ML estimates (not simulated directly)

VTe2/ML Sb2Te3 junction
functional: ML-r2SCAN+rVV10 with HSE06 band edges
remark: this method failed a lab check
electron barrier: 0.31 eV

Pd(100)/ML ZrS2 junction
functional: ML-r2SCAN+rVV10 with HSE06 band edges
remark: this method failed a lab check
electron barrier: 0.63 eV

monolayer WS2 on Mo(110)
functional: ML-r2SCAN+rVV10 with HSE06 band edges
remark: this method failed a lab check
electron barrier: 0.75 eV

monolayer MoTe2 on Mo(111)
functional: ML-r2SCAN+rVV10 with HSE06 band edges
remark: this method failed a lab check
electron barrier: 0.63 eV

monolayer MoS2 on RuO2(110)
functional: ML-r2SCAN+rVV10 with HSE06 band edges
remark: this method failed a lab check
electron barrier: 1.17 eV

Sn(100)/ML SnSe2 junction
functional: ML-r2SCAN+rVV10 with HSE06 band edges
remark: this method failed a lab check
electron barrier: 0.06 eV

Bi(01-12)/ML MoSi2N4 junction
functional: ML-r2SCAN+rVV10 with HSE06 band edges
remark: this method failed a lab check
electron barrier: 0.38 eV

Ni(100)/ML HfS2 junction
functional: ML-r2SCAN+rVV10 with HSE06 band edges
remark: this method failed a lab check
electron barrier: 0.43 eV

monolayer HfS2 on Re(0001)
functional: ML-r2SCAN+rVV10 with HSE06 band edges
remark: this method failed a lab check
electron barrier: 0.32 eV

Ti(10-11)/ML MoS2 junction
functional: ML-r2SCAN+rVV10 with HSE06 band edges
remark: this method failed a lab check
electron barrier: 1.01 eV

V(110)/ML PtSe2 junction
functional: ML-r2SCAN+rVV10 with HSE06 band edges
remark: this method failed a lab check
electron barrier: 1.48 eV

Au(110)/ML SnSe junction
functional: ML-r2SCAN+rVV10 with HSE06 band edges
remark: this method failed a lab check
electron barrier: 0.79 eV

monolayer WSSe (Se side down) on Ag(110)
functional: ML-r2SCAN+rVV10 with HSE06 band edges
remark: this method failed a lab check
electron barrier: 0.64 eV

monolayer HfSe2 on IrTe2
functional: ML-r2SCAN+rVV10 with HSE06 band edges
remark: this method failed a lab check
electron barrier: 0.30 eV

monolayer Bi2Te3 on Mo(111)
functional: ML-r2SCAN+rVV10 with HSE06 band edges
remark: this method failed a lab check
electron barrier: -0.73 eV

Al(110)/ML WSSe (Se side down) junction
functional: ML-r2SCAN+rVV10 with HSE06 band edges
remark: this method failed a lab check
electron barrier: 0.69 eV